crystal & method & remark & reversible work of separation per unit interface area [J m⁻²] \\
\hline
Ni$_2$PTe$_2$ in bilayer form & ML-r2SCAN+rVV10 & this method failed a lab check & 0.361 \\
TcCl$_3$ in bilayer form & ML-r2SCAN+rVV10 & this method failed a lab check & 0.226 \\
CuSe in bilayer form & ML-r2SCAN+rVV10 & this method failed a lab check & 0.374 \\
bilayer CoPtS4 & ML-r2SCAN+rVV10 & this method failed a lab check & 0.683 \\
Li$_3$SO$_3$(OH) in bilayer form & ML-r2SCAN+rVV10 & this method failed a lab check & 0.301 \\
TiF$_4$ in bilayer form & ML-r2SCAN+rVV10 & this method failed a lab check & 0.304 \\
GaBiTe$_3$ in bilayer form & ML-r2SCAN+rVV10 & this method failed a lab check & 0.274 \\
Bi$_2$TeSe$_2$ in bilayer form & ML-r2SCAN+rVV10 & this method failed a lab check & 0.291 \\
Zr$_2$PS$_2$ in bilayer form & ML-r2SCAN+rVV10 & this method failed a lab check & 0.327 \\
CaHI in bilayer form & ML-r2SCAN+rVV10 & this method failed a lab check & 0.229 \\
bilayer NbTa2Te2 & ML-r2SCAN+rVV10 & this method failed a lab check & 0.423 \\
two-layer VI$_2$ (bulk space group 166) & ML-r2SCAN+rVV10 & this method failed a lab check & 0.206 \\